Estimates for ideal, clean interfaces

- HfB2 (10-11)/HoTl (110): estimated r²SCAN+rVV10 interface separation energy 2.7 J m-2
- RuAl (110)/Ti2GaC (0001): estimated r²SCAN+rVV10 interface separation energy 5.11 J m-2
- I4/mmm HfH2(101) on R-3m RbSmO2(10-14): estimated r²SCAN+rVV10 (remark: this method failed a lab check: work of separation) interface separation energy 0.77 J m-2
- CuFeO2 (01-12)/SnSe (010) (Cmcm): estimated r²SCAN+rVV10 interface separation energy 0.65 J m-2